Rough figures, taken from calculations and perturbed at random.

In the case of Be incorporated on the Ga sublattice next to Be incorporated on the Ga sublattice in gallium(III) antimonide, the binding energy (positive if they attract) (between neutral defects) from approximate HSE06 is about -0.24 eV.
The value we adopt for the approximate HSE06 transition level above valence band (0/-1) of a vacant O site next to Sr incorporated on the Zr sublattice in monoclinic zirconium(IV) oxide (#14) is 3.84 eV.
For reference, the approximate r²SCAN+rVV10 with HSE06 band edges valence offset (film less substrate) for P4mm PbTiO3(100) on P21/c SrNb2O6(011) is 1.20 eV.
Within the approximate HSE06 approximation, the transition level above valence band (+1/0) for a H interstitial defect next to Al incorporated on the Zr sublattice in baddeleyite (zirconium(IV) oxide) takes the value 0.69 eV.
The approximate dielectric-dependent hybrid + spin-orbit coupling data give the hole barrier from the first layer into the second for the junction between β-(AlₓGa₁₋ₓ)₂O₃ (x = 0.375) and β-AlGaO₃ on β-Ga₂O₃(010) (remark: this method failed a lab check: barrier for holes) as -0.10 eV.
What does approximate HSE06 give for the energy relative to the main interface site (in place of Ge, in the interior of Ge) of sulfur substituted for germanium or silicon at the interface of Ge grown on Si(111) (1.95×10¹⁴ per cm²)? about 0.5 eV.
In this work, the binding energy (positive if they attract) (Fermi level at the valence band's top) for a vacant Al site next to Ca incorporated on the Al sublattice in aluminium nitride (remark: Ca_Al–v_Al(+2) can rearrange into a lower defect; the host may rearrange around Ca_Al–v_Al(+2); Ca_Al–v_Al can rearrange into a lower defect; v_Al can rearrange into a lower defect) at the approximate HSE06 level is 2.02 eV.
The entry for Zn substituting for Al, Ga or In at the In₀.₅Al₀.₅P/In₀.₅Ga₀.₅P(001) interface (1.55×10¹⁴ per cm²) records the approximate r2SCAN energy relative to the main interface site (in place of In, in the fourth atomic layer of In0.5Ga0.5P) as about 0.05 eV.
The approximate r²SCAN+rVV10 with HSE06 band edges hole barrier for an YSi₂(001) (I4₁/amd)/TmOI(001) (P4/nmm) stack (remark: this method failed a lab check: a barrier's change between two metals on one substrate; 4f levels left out) is about 2.19 eV.
Property: electron barrier from the lower sheet into the upper; system: the BiOI/SnSe₂ vdW heterojunction; approximate r²SCAN+rVV10 with HSE06 band edges value: about 0.35 eV.
Modelling PtSe₂ monolayer/TiSe₂ with approximate r²SCAN+rVV10, one finds that the unrelaxed work of separation is about 0.39 J/m².
The value we adopt for the approximate r2SCAN top of the highest hop in which the guest moves of Zr migration by the vacancy mechanism in Mo (Im-3m, bcc, on Mo's site, paired with a vacancy of Mo) is about 0.52 eV.
Approximate r²SCAN+rVV10 with HSE06 band edges predicts the electron barrier from the lower sheet into the upper for the MgBr₂/PtTe₂ vdW heterojunction to be 2.15 eV.
Approximate dielectric-dependent hybrid + spin-orbit coupling puts the electron barrier from the first layer into the second for the junction between NaTaO₃ and SrSnO₃ on GdScO₃(001) (remark: this method failed a lab check: barrier for electrons) at about -0.36 eV.
Estimated segregation energy (from the interior of Si0.75Ge0.25) for the Si₀.₇₅Ge₀.₂₅/Si(001) heterojunction with Tl on an interfacial Ge or Si site (1.69×10¹⁴ per cm²) (remark: the alloy is an ordered stand-in) (approximate r2SCAN): about 0.04 eV.
